Approximate values: calculated results with some random noise added.

If you need the shift in the Schottky barrier for electrons for the Si₀.₅Ge₀.₅/amorphous Ti₀.₃₃(Si,Ge)0.67 interface (sample 4) with Sb in place of Si at site 2 of layer 3 (neighboring atoms: 1 Ge and 3 Si), approximate r2SCAN (VASP, relaxed) gives -0.32 eV.
When sample 11 of the contact of amorphous Ti₀.₅₀(Si,Ge)0.50 on Si₀.₅Ge₀.₅ with Ge replaced by As at plane 2, site 3 (1 Ge and 3 Si neighbours) is treated with approximate HSE06 + spin-orbit coupling, the shift in the Schottky barrier for electrons is -0.6 eV.
[approximate HSE06 (VASP, unrelaxed, k points: 2)] The shift in the Schottky barrier for electrons for substitutional P on Si site 9 (6 Ti and 3 Si neighbors) in the film of the amorphous Ti₀.₅₀Si₀.₅₀/Si contact (sample 1) is about -0.14 eV.
The approximate HSE06 + spin-orbit coupling data give the shift in the Schottky barrier for electrons for the Si₀.₅Ge₀.₅/amorphous Ti₀.₃₃(Si,Ge)0.67 interface (sample 4) with B in place of Si at site 1 of layer 5 (neighboring atoms: 1 Ge and 3 Si) as about 1.0 eV.
Approximate r2SCAN (Ansatz, unrelaxed, spin orbit: False) shift in the Schottky barrier for electrons for sample 3 of the contact of amorphous Ti₀.₅₀(Si,Ge)0.50 on Si₀.₅Ge₀.₅ with Ge replaced by In at plane 2, site 3 (2 Ge and 2 Si neighbours): about 0.27 eV.
If approximate HSE06 + spin-orbit coupling is used for the Si₀.₅Ge₀.₅/amorphous Ti₀.₃₃(Si,Ge)0.67 interface (sample 4) with In in place of Si at site 1 of layer 3 (neighboring atoms: 3 Ge and 1 Si), the resulting shift in the Schottky barrier for electrons is about 0.37 eV.
Next is the sulfur impurity occupying silicon site 12, surrounded by 7 Ti, in an amorphous Ti₀.₅₀Si₀.₅₀ contact layer on silicon (sample 13), where approximate r2SCAN (VASP, relaxed, k points: 4) puts the shift in the Schottky barrier for electrons at about 0.04 eV.
[approximate HSE06 + spin-orbit coupling] The shift in the Schottky barrier for electrons for the P dopant occupying Si site 4 in plane 2 of an amorphous Ti₀.₃₃Si₀.₆₇ contact to Si (1 Ti and 4 Si nearest neighbors, sample 2) is -0.29 eV.
For a system consisting of Sn for Si in plane 1 (site 2, with 1 Ti, 2 Ge and 2 Si as neighbours) at a contact of amorphous Ti0.33(Si,Ge)0.67 on Si0.5Ge0.5, sample 2, the approximate r2SCAN (Ansatz, unrelaxed, k points: 2, spin orbit: False) shift in the Schottky barrier for electrons is about 0.01 eV.
For the shift in the Schottky barrier for electrons for the Si₀.₅Ge₀.₅/amorphous Ti₀.₅₀(Si,Ge)0.50 interface (sample 13) with S in place of Si at site 2 of layer 4 (neighboring atoms: 2 Ge and 2 Si), the approximate HSE06 + spin-orbit coupling value is about -0.86 eV.
